{"formula": "body-centered cubic Mo(100) on cubic SrS(100), coincidence cell 2", "xc": "ML-r²SCAN+rVV10 with HSE06 band edges", "remark": "this method failed a lab check", "n-type Schottky barrier height [eV]": 0.3}
{"formula": "face-centered cubic Pd(111) on trigonal CaZn2As2(10-11), coincidence cell 3", "xc": "ML-r²SCAN+rVV10 with HSE06 band edges", "remark": "this method failed a lab check", "n-type Schottky barrier height [eV]": 0.9}
{"formula": "tetragonal MnAl(001) on cubic InP(110)", "xc": "ML-r²SCAN+rVV10 with HSE06 band edges", "remark": "this method failed a lab check", "n-type Schottky barrier height [eV]": 0.3}
{"formula": "trigonal Ta2C(0001) on tetragonal BaTiO3(110)", "xc": "ML-r²SCAN+rVV10 with HSE06 band edges", "remark": "this method failed a lab check", "n-type Schottky barrier height [eV]": 0.0}
{"formula": "hexagonal C(0001) on half-Heusler YPtSb(100)", "xc": "ML-r²SCAN+rVV10 with HSE06 band edges", "remark": "this method failed a lab check", "n-type Schottky barrier height [eV]": 0.8}
{"formula": "hexagonal MoC(10-10) on tetragonal LuVO4(100)", "xc": "ML-r²SCAN+rVV10 with HSE06 band edges", "remark": "this method failed a lab check", "n-type Schottky barrier height [eV]": 0.8}
{"formula": "P4/nmm HfSiS(001) on Fd-3m C(111)", "xc": "ML-r²SCAN+rVV10 with HSE06 band edges", "remark": "this method failed a lab check", "n-type Schottky barrier height [eV]": 3.9}
{"formula": "C49 ZrSi2(010) on tetragonal TbPO4(100)", "xc": "ML-r²SCAN+rVV10 with HSE06 band edges", "remark": "this method failed a lab check; 4f levels left out", "n-type Schottky barrier height [eV]": 2.6}
{"formula": "A15 Nb3Te(100) on stannite-type Ag2ZnSnS4(001)", "xc": "ML-r²SCAN+rVV10 with HSE06 band edges", "remark": "this method failed a lab check", "n-type Schottky barrier height [eV]": 0.5}
{"formula": "rock-salt NbN(100) on hexagonal Si3N4(10-10)", "xc": "ML-r²SCAN+rVV10 with HSE06 band edges", "remark": "this method failed a lab check", "n-type Schottky barrier height [eV]": 3.5}
{"formula": "Im-3m Nb(110) on Pnma BaCO3(100)", "xc": "ML-r²SCAN+rVV10 with HSE06 band edges", "remark": "this method failed a lab check", "n-type Schottky barrier height [eV]": 1.9}
{"formula": "tetragonal HfSiS(001) on rhombohedral CdCl2(0001)", "xc": "ML-r²SCAN+rVV10 with HSE06 band edges", "remark": "this method failed a lab check", "n-type Schottky barrier height [eV]": 0.8}
{"formula": "orthorhombic BaPd(010) on tetragonal Ba3In2O6(001)", "xc": "ML-r²SCAN+rVV10 with HSE06 band edges", "remark": "this method failed a lab check", "n-type Schottky barrier height [eV]": -0.4}
{"formula": "CaF2-type NiSi2(110) on HfO2(011) (Pbca)", "xc": "ML-r²SCAN+rVV10 with HSE06 band edges", "remark": "this method failed a lab check", "n-type Schottky barrier height [eV]": 2.0}
{"formula": "orthorhombic Cu2GeTe3(121) on monoclinic InGa3N4(010) [wurtzite (11-20)]", "xc": "ML-r²SCAN+rVV10 with HSE06 band edges", "remark": "this method failed a lab check", "n-type Schottky barrier height [eV]": 0.5}
{"formula": "Pm-3m VTc(100) on R-3m RbSmS2(10-14), fit 2", "xc": "ML-r²SCAN+rVV10 with HSE06 band edges", "remark": "this method failed a lab check; 4f levels left out", "n-type Schottky barrier height [eV]": 0.4}